* Ag2W2O7 (space group P-1), (011) surface, from the bulk band edges: ML-r2SCAN VBM depth below vacuum 6.2 eV
* amorphous (Al2O3)0.504(CaO)0.316(ZrO2)0.18: ML-r2SCAN+rVV10 (remark: a learned potential made the glass) ΔE_form -3.3 eV per atom